# ML estimates for real and hypothetical materials (not first-principles results)

Crystal & Symmetry & Functional & cv at 298 K [J/(g K)] \\
\hline
Sr2Ni(BO3)2 & C2/m & ML-r2SCAN+U & 0.53 \\
Na2TeO4 & Pbcn & ML-r2SCAN & 0.57 \\